Task: estimate the ML-r2SCAN result for (P,Sc)Ox-inserted amorphous SiO2/HfO2 (inserted cations: 75% P, 25% Sc) (remark: a learned potential made the glass; this method failed a lab check; the HfO2 is largely crystalline).
Answer: threshold voltage shift ΔVth -0.39 V

Q: What does ML-r2SCAN+rVV10 with HSE06 band edges give for V(110)/SrY2O4(100) (remark: this method failed a lab check)?
A: The n-SBH is 1.4 eV.

Task: estimate the ML-r2SCAN result for CaSc2Ni (Pmc21).
Answer: estimated band-gap energy 0.0 eV

Task: estimate the ML-r2SCAN result for Fr2Si4O9 (Pmc21).
Answer: electronic contribution to the dielectric constant 2.5

Task: estimate the ML-HSE06 with spin–orbit coupling result for In0.25Al0.75As/In0.25Ga0.75As on In0.875Al0.125P(001) (remark: this method failed a lab check).
Answer: CBO (In0.25Ga0.75As − In0.25Al0.75As) -0.7 eV

Q: What does ML-r2SCAN with HSE06 band edges give for S on the O site in K3AsO3S (P21/m) (optimal growth conditions for forming the defect) (remark: further charges may be stable)?
A: The ΔHf (EF = E_VBM + Eg/2) is 0.6 eV.

Q: What does ML-PBEsol+U give for Sm2BiSO6F3 (Pc)?
A: The electronic contribution to the dielectric constant is 3.7.

Q: What does ML-r2SCAN give for the (0001) surface of SrGa2O6 (P-31m)?
A: The ionization energy is 3.5 eV.